| crystal | symmetry | theory | elastic tensor component C66 [GPa] |
|---|---|---|---|
| orthorhombic tellurium trioxide | #40 | ML-r2SCAN+rVV10 | 67.6 |
| orthorhombic Co2GaCa | #65 | ML-DFT-r2SCAN | 50.7 |
| monoclinic zinc aluminum telluride | #3 | ML-r2SCAN+rVV10 | 26.1 |
| monoclinic Si6H12ClCuNO5 | #9 | ML-r2SCAN+rVV10 | 8.0 |
| monoclinic Y4CNaTe2 | #10 | ML-DFT-r2SCAN | 35.1 |
| tetragonal AuMo4Zr5 | #123 | ML-DFT-r2SCAN | 33.4 |
| tetragonal ZnPt3Ni2 | #123 | ML-DFT-r2SCAN | 72.0 |
| tetragonal AgCa4Mg3 | #123 | ML-DFT-r2SCAN | 22.5 |
| triclinic K2GeAs4O13 | #2 | ML-DFT-r2SCAN | 27.6 |
| monoclinic Cd3Zn4Ca3O10 | #7 | ML-DFT-r2SCAN | 30.5 |
| orthorhombic Ir5Mn | #65 | ML-DFT-r2SCAN | 232.7 |
| orthorhombic Ga2ScN3 | #31 | ML-DFT-r2SCAN | 70.1 |